{"compound": "hexagonal YSi2(10-10) contact to SrAgP(10-12), lattice match 2", "method": "ML-r2SCAN+rVV10 with HSE06 band edges", "remark": "this method failed a lab check", "electron barrier [eV]": 0.82}
{"compound": "NbPd3(112) contact to Na3OCl(100)", "method": "ML-r2SCAN+rVV10 with HSE06 band edges", "remark": "this method failed a lab check", "electron barrier [eV]": 0.40}
{"compound": "P3121 IrGe4(0001) on Pn-3m SiGe2N4(111)", "method": "ML-r2SCAN+rVV10 with HSE06 band edges", "remark": "this method failed a lab check", "electron barrier [eV]": 2.26}
{"compound": "Pt3Si(10-1) contact to orthorhombic perovskite BaTiO3(010)", "method": "ML-r2SCAN+rVV10 with HSE06 band edges", "remark": "this method failed a lab check", "electron barrier [eV]": 0.32}
{"compound": "Hf5Si3(10-11) contact to InGaP2(112) [zincblende (110)]", "method": "ML-r2SCAN+rVV10 with HSE06 band edges", "remark": "this method failed a lab check", "electron barrier [eV]": 0.87}
{"compound": "Lu(0001) contact to BiOI(001)", "method": "ML-r2SCAN+rVV10 with HSE06 band edges", "remark": "this method failed a lab check", "electron barrier [eV]": -0.58}
{"compound": "I41md NbP(001) on Fm-3m SrSe(100), fit 2", "method": "ML-r2SCAN+rVV10 with HSE06 band edges", "remark": "this method failed a lab check", "electron barrier [eV]": 0.33}
{"compound": "NiSi(111) contact to LaN(100)", "method": "ML-r2SCAN+rVV10 with HSE06 band edges", "remark": "this method failed a lab check", "electron barrier [eV]": -0.45}
{"compound": "Co2FeAl(100) contact to hexagonal MoS2(0001)", "method": "ML-r2SCAN+rVV10 with HSE06 band edges", "remark": "this method failed a lab check", "electron barrier [eV]": 0.63}
{"compound": "tetragonal MoO2(001) contact to cubic ZrO2(111)", "method": "ML-r2SCAN+rVV10 with HSE06 band edges", "remark": "this method failed a lab check", "electron barrier [eV]": 1.83}
{"compound": "P42/nmc Nb4O5(101) on I4/mmm SnF4(001)", "method": "ML-r2SCAN+rVV10 with HSE06 band edges", "remark": "this method failed a lab check", "electron barrier [eV]": 0.02}
{"compound": "Ag3Sn(100) contact to BAs(110)", "method": "ML-r2SCAN+rVV10 with HSE06 band edges", "remark": "this method failed a lab check", "electron barrier [eV]": 1.42}
{"compound": "ThN(111) contact to InGaO3(10-10)", "method": "ML-r2SCAN+rVV10 with HSE06 band edges", "remark": "this method failed a lab check", "electron barrier [eV]": -0.11}
{"compound": "TbHg(111) contact to HfS2(0001)", "method": "ML-r2SCAN+rVV10 with HSE06 band edges", "remark": "this method failed a lab check; 4f levels left out", "electron barrier [eV]": 0.21}
{"compound": "PtCoO2(0001) contact to hexagonal GaN(10-10)", "method": "ML-r2SCAN+rVV10 with HSE06 band edges", "remark": "this method failed a lab check", "electron barrier [eV]": 1.58}
{"compound": "NdS(100) contact to TeO2(101), lattice match 2", "method": "ML-r2SCAN+rVV10 with HSE06 band edges", "remark": "this method failed a lab check; 4f levels left out", "electron barrier [eV]": 0.90}
{"compound": "ScPt3(111) contact to Ca3WO6(010)", "method": "ML-r2SCAN+rVV10 with HSE06 band edges", "remark": "this method failed a lab check", "electron barrier [eV]": 0.93}
{"compound": "PtSb(10-11) contact to CaMg2As2(0001)", "method": "ML-r2SCAN+rVV10 with HSE06 band edges", "remark": "this method failed a lab check", "electron barrier [eV]": 1.22}
{"compound": "Ni3S2(10-11) contact to In4Sn3O12(001)", "method": "ML-r2SCAN+rVV10 with HSE06 band edges", "remark": "this method failed a lab check", "electron barrier [eV]": -0.22}
{"compound": "Pm-3m TiRu(100) on F-43m ScNiBi(110)", "method": "ML-r2SCAN+rVV10 with HSE06 band edges", "remark": "this method failed a lab check", "electron barrier [eV]": 0.33}
{"compound": "Ba2Nb5O9(001) contact to Na2PtO2(001)", "method": "ML-r2SCAN+rVV10 with HSE06 band edges", "remark": "this method failed a lab check", "electron barrier [eV]": 1.19}
{"compound": "Ni3C(01-12) contact to Bi2S3(100)", "method": "ML-r2SCAN+rVV10 with HSE06 band edges", "remark": "this method failed a lab check", "electron barrier [eV]": 0.05}
{"compound": "Pm-3n W(110) on P42/mnm SnO2(101)", "method": "ML-r2SCAN+rVV10 with HSE06 band edges", "remark": "this method failed a lab check", "electron barrier [eV]": -0.19}
{"compound": "Li(110) contact to MgF2(110)", "method": "ML-r2SCAN+rVV10 with HSE06 band edges", "remark": "this method failed a lab check", "electron barrier [eV]": 1.58}
{"compound": "Pd(100) contact to CaSe(100)", "method": "ML-r2SCAN+rVV10 with HSE06 band edges", "remark": "this method failed a lab check", "electron barrier [eV]": 1.14}
{"compound": "Im-3m Nb(110) on Fm-3m Na2Te(110), fit 2", "method": "ML-r2SCAN+rVV10 with HSE06 band edges", "remark": "this method failed a lab check", "electron barrier [eV]": 0.19}
{"compound": "Fe3O4(100) contact to Ca2GeO4(100)", "method": "ML-r2SCAN+rVV10 with HSE06 band edges", "remark": "this method failed a lab check", "electron barrier [eV]": 1.55}
{"compound": "TaS2(0001) contact to BP(110)", "method": "ML-r2SCAN+rVV10 with HSE06 band edges", "remark": "this method failed a lab check", "electron barrier [eV]": 1.10}
{"compound": "Im-3m W(110) on P-6m2 GaSe(0001)", "method": "ML-r2SCAN+rVV10 with HSE06 band edges", "remark": "this method failed a lab check", "electron barrier [eV]": 0.80}
{"compound": "YSi(111) contact to cubic SrZrO3(100)", "method": "ML-r2SCAN+rVV10 with HSE06 band edges", "remark": "this method failed a lab check", "electron barrier [eV]": 1.13}
{"compound": "WC(10-10) contact to Mg4Ta2O9(0001), lattice match 2", "method": "ML-r2SCAN+rVV10 with HSE06 band edges", "remark": "this method failed a lab check", "electron barrier [eV]": 4.59}
{"compound": "ZrC(100) contact to InGaAs2(112) [zincblende (110)]", "method": "ML-r2SCAN+rVV10 with HSE06 band edges", "remark": "this method failed a lab check", "electron barrier [eV]": 0.06}